A V_{N} center in hexagonal Ba1 N4 Ti2 Zn1 (space group P6̄2c) was studied in ML-r2SCAN with HSE06 band edges (remark: further charges may be stable), where its donor level (+1/0) above Ev equals 2.10 eV.

Within ML-HSE, a Cl_{S} center in orthorhombic S1 Sn1 (space group Pnma) (remark: further charges may be stable) is found to have a donor level (+1/0) above Ev of 1.18 eV.

An O_{P} center in hexagonal Ga4 P3 Sb1 (space group P6₃mc) was studied in ML-DD-RSH-CAM (remark: further charges may be stable), where its donor level (+1/0) above Ev equals 0.58 eV.

Within ML-r2SCAN with HSE06 band edges, a Zr_{Sn} center in tetragonal O8 Sn1 Zr3 (space group P4̄m2) (remark: further charges may be stable) is found to have a donor level (+1/0) above Ev of 0.97 eV.

A Zr_{F} center in trigonal Ag6 F8 Pd1 (space group P3̄1m) was studied in ML-r2SCAN with HSE06 band edges (remark: further charges may be stable), where its donor level (+1/0) above Ev equals 1.43 eV.

A S_{P} center in monoclinic As1 Cd1 Ge1 P1 (space group Cc) was studied in ML-r2SCAN with HSE06 band edges (remark: further charges may be stable), where its donor level (+1/0) above Ev equals 1.02 eV.

A V_{N} center in tetragonal Ca1 N2 Sn1 (space group I4̄2d) was studied in ML-HSE (remark: further charges may be stable), where its donor level (+1/0) above Ev equals 1.97 eV.

A Hᵢ center in rhombohedral Cu4 P10 Sn1 (space group R3m) was studied in ML-DD-RSH-CAM (remark: further charges may be stable), where its donor level (+1/0) above Ev equals 0.92 eV.

Within ML-r2SCAN+rVV10 with HSE06 band edges, a Hᵢ center in orthorhombic Cl2 I2 Ta1 (space group Immm) (remark: further charges may be stable) is found to have a donor level (+1/0) above Ev of 1.13 eV.

Hf on Y's site in YN (space group Fm-3m) was studied in ML-HSE (remark: further charges may be stable), where its donor level (+1/0) above Ev equals 1.04 eV.

Within ML-HSE, a Pm_{Zn} center in tetragonal Au1 K1 Si1 Te4 Zn1 (space group I4̄) (remark: further charges may be stable; 4f levels left out) is found to have a donor level (+1/0) above Ev of 1.01 eV.

Within ML-DD-RSH-CAM, a V_{O} center in monoclinic Hf3 O8 Sn1 (space group C2/c) (remark: further charges may be stable) is found to have a donor level (+1/0) above Ev of 3.95 eV.

A F_{O} center in monoclinic C₆H₄CsNO₃ (space group P2₁/c) was studied in ML-r2SCAN+rVV10 with HSE06 band edges (remark: further charges may be stable), where its donor level (+1/0) above Ev equals 1.85 eV.

Within ML-HSE, a Tiᵢ center in monoclinic Hf7 O16 Ti1 (space group P2₁) (remark: further charges may be stable) is found to have a donor level (+1/0) above Ev of 4.12 eV.

Within ML-r2SCAN+rVV10 with HSE06 band edges, an O_{S} center in monoclinic In2 S1 Se2 (space group Cc) (remark: further charges may be stable) is found to have a donor level (+1/0) above Ev of 0.01 eV.

Within ML-r2SCAN+rVV10 with HSE06 band edges, Al on Ba's site in Ba2Sn2As3P (space group C2) (remark: further charges may be stable) is found to have a donor level (+1/0) above Ev of 0.74 eV.

A F_{S} center in rhombohedral Pt1 S2 (space group R3̄m) was studied in ML-DD-RSH-CAM (remark: further charges may be stable), where its donor level (+1/0) above Ev equals 0.97 eV.

Within ML-HSE, a V_{H} center in monoclinic C₁₀H₈Br₄N₂Pt (space group Pc) (remark: further charges may be stable) is found to have a donor level (+1/0) above Ev of 0.78 eV.

A V_{O} center in tetragonal Ag2 O2 Sr1 (space group I4₁/amd) was studied in ML-DD-RSH-CAM (remark: further charges may be stable), where its donor level (+1/0) above Ev equals 1.58 eV.

Interstitial H in Y5ScN6 (space group C2/m) was studied in ML-DD-RSH-CAM (remark: further charges may be stable), where its donor level (+1/0) above Ev equals 1.12 eV.

Within ML-r2SCAN with HSE06 band edges, O on N's site in SrZn2MoN4 (space group Ama2) (remark: further charges may be stable) is found to have a donor level (+1/0) above Ev of 2.53 eV.

A Ba_{Sr} center in orthorhombic Cu1 S1 Sc1 Se2 Sr1 (space group Cmcm) was studied in ML-r2SCAN with HSE06 band edges (remark: further charges may be stable), where its donor level (+1/0) above Ev equals 0.01 eV.

Within ML-r2SCAN with HSE06 band edges, a V_{Sn} center in monoclinic O6 S2 Sn1 (space group P2₁/c) (remark: further charges may be stable) is found to have a donor level (+1/0) above Ev of 1.35 eV.

A Sm_{Cd} center in tetragonal Cd1 P2 Sn1 (space group I4̄2d) was studied in ML-HSE (remark: further charges may be stable; 4f levels left out), where its donor level (+1/0) above Ev equals 1.22 eV.

P on Si's site in Cu2ZnSiSe4 (space group Pmn21) was studied in ML-HSE (remark: further charges may be stable), where its donor level (+1/0) above Ev equals 0.90 eV.

Within ML-DD-RSH-CAM, a Ca_{Sc} center in orthorhombic Ca1 O4 Sc2 (space group Pnma) (remark: further charges may be stable) is found to have a donor level (+1/0) above Ev of 0.76 eV.

A Hfᵢ center in monoclinic Cu2 Hf1 Se3 (space group Cc) was studied in ML-HSE (remark: further charges may be stable), where its donor level (+1/0) above Ev equals 1.30 eV.

A S_{In} center in tetragonal Ge1 In2 S1 (space group I4̄2d) was studied in ML-DD-RSH-CAM (remark: further charges may be stable), where its donor level (+1/0) above Ev equals 0.19 eV.

Within ML-r2SCAN with HSE06 band edges, an Y_{Rb} center in cubic H6 Pd1 Rb2 (space group Fm3̄m) (remark: further charges may be stable) is found to have a donor level (+1/0) above Ev of 3.91 eV.

Within ML-HSE, F on S's site in AgScP2S6 (space group P-31c) (remark: further charges may be stable) is found to have a donor level (+1/0) above Ev of 1.30 eV.

Ho on Ca's site in CaZn2Sb2 (space group P-3m1) was studied in ML-r2SCAN+rVV10 with HSE06 band edges (remark: further charges may be stable; 4f levels left out), where its donor level (+1/0) above Ev equals 0.44 eV.

Within ML-HSE, a V_{Mg} center in tetragonal Cu1 In1 Mg2 S4 (space group I4̄2m) (remark: further charges may be stable) is found to have a donor level (+1/0) above Ev of 0.15 eV.